Surrogate-model predictions

When Fe(111) on top of Pt2Si(101) is calculated with estimated r2SCAN+rVV10, the work of separation per unit area is 4.1 J/m².
When Be(0001) on top of Ba3As2O8(0001) is calculated with estimated r2SCAN+rVV10 (remark: this method failed a lab check: work of separation), the work of separation per unit area is 0.4 J/m².
We ran estimated r2SCAN+rVV10 on RbDyO2(10-14) on top of K3AuO(110) and found that its work of separation per unit area is 0.4 J/m².
We ran estimated r2SCAN+rVV10 on cubic La2O3(110) on top of TiCoSb(110) and found that its work of separation per unit area is 1.7 J/m².
We ran estimated r2SCAN+rVV10 on ZrIr3(100) on top of PdGe(101) and found that its work of separation per unit area is 4 J/m².
When BP(110) on top of Ca3GeO(121) is calculated with estimated r2SCAN+rVV10, the work of separation per unit area is 1.2 J/m².
We ran estimated r2SCAN+rVV10 on VN(100) on top of CuAu3(111) and found that its work of separation per unit area is 1.5 J/m².
We ran estimated r2SCAN+rVV10 on HoTl(100) on top of Na2HgO2(001) (remark: this method failed a lab check: work of separation) and found that its work of separation per unit area is 2.6 J/m².
When Ni3Sn4(100) on top of AgCl(100) is calculated with estimated r2SCAN+rVV10 (remark: this method failed a lab check: work of separation), the work of separation per unit area is 1.5 J/m².
When FeAl3Si2(100) on top of SiSe2(100) is calculated with estimated r2SCAN+rVV10 (remark: this method failed a lab check: work of separation), the work of separation per unit area is 0.4 J/m².
When IrGe(001) on top of Pd7Se2(10-1) is calculated with estimated r2SCAN+rVV10, the work of separation per unit area is 3 J/m².
When Nb3B4(001) on top of Nb3Al2C(100) is calculated with estimated r2SCAN+rVV10, the work of separation per unit area is 4.9 J/m².
When Fm-3m ThN(100) on F-43m GaAs(100) is calculated with estimated r2SCAN+rVV10 (remark: this method failed a lab check: work of separation), the work of separation per unit area is 1.8 J/m².
When I4/mmm TiAl3(001) on Pnma NdRhO3(001) is calculated with estimated r2SCAN+rVV10 (remark: this method failed a lab check: work of separation), the work of separation per unit area is 4.2 J/m².
When P-6m2 WN(0001) on P3121 AlPO4(10-10) is calculated with estimated r2SCAN+rVV10 (remark: this method failed a lab check: work of separation), the work of separation per unit area is 1.2 J/m².
We ran estimated r2SCAN+rVV10 on ZrRh3(110) on top of FeCo(110) and found that its work of separation per unit area is 4.4 J/m².
When Ge3N4(10-10) on top of BaZrO3(110) is calculated with estimated r2SCAN+rVV10, the work of separation per unit area is 1.9 J/m².
When Ag(110) on top of SrNbO3(100) is calculated with estimated r2SCAN+rVV10, the work of separation per unit area is 1.6 J/m².
We ran estimated r2SCAN+rVV10 on HfB2(0001) on top of As2S3(010) (remark: this method failed a lab check: work of separation) and found that its work of separation per unit area is 3.7 J/m².
We ran estimated r2SCAN+rVV10 on TaSi2(0001) on top of PbS(110) (remark: this method failed a lab check: work of separation) and found that its work of separation per unit area is 1.4 J/m².
When Sr(10-10) on top of RbHoSe2(10-14) is calculated with estimated r2SCAN+rVV10 (remark: this method failed a lab check: work of separation), the work of separation per unit area is 0.9 J/m².
When Pnnm PtGe2(010) on Pnma Ru2Si(100) is calculated with estimated r2SCAN+rVV10, the work of separation per unit area is 3.6 J/m².
We ran estimated r2SCAN+rVV10 on Nb3Al2C(100) on top of Ge4As2Te7(0001) (remark: this method failed a lab check: work of separation) and found that its work of separation per unit area is 1.7 J/m².
When PrMg(100) on top of Rb2PtC2(10-10) is calculated with estimated r2SCAN+rVV10 (remark: this method failed a lab check: work of separation), the work of separation per unit area is 0.2 J/m².
We ran estimated r2SCAN+rVV10 on I41/amd YSi2(001) on Fm-3m HoTe(100) and found that its work of separation per unit area is 1.2 J/m².
When P63/mmc PtSn(10-10) on Fm-3m Pt(100) is calculated with estimated r2SCAN+rVV10, the work of separation per unit area is 3.2 J/m².
We ran estimated r2SCAN+rVV10 on VN(100) on top of TiO(201) and found that its work of separation per unit area is 2.6 J/m².
When Ni(110) on top of W2B(211) is calculated with estimated r2SCAN+rVV10, the work of separation per unit area is 4.8 J/m².
We ran estimated r2SCAN+rVV10 on Ni2Ge(101) on top of hexagonal Co(0001) and found that its work of separation per unit area is 3.6 J/m².
When LiGa(100) on top of t-ZrO2(100) is calculated with estimated r2SCAN+rVV10 (remark: this method failed a lab check: work of separation), the work of separation per unit area is 1.2 J/m².
When tetragonal GeO2(100) on top of InGaO3(0001) is calculated with estimated r2SCAN+rVV10, the work of separation per unit area is 0.3 J/m².
When Ni3Sn4(100) on top of CsS(011) is calculated with estimated r2SCAN+rVV10 (remark: this method failed a lab check: work of separation), the work of separation per unit area is 1 J/m².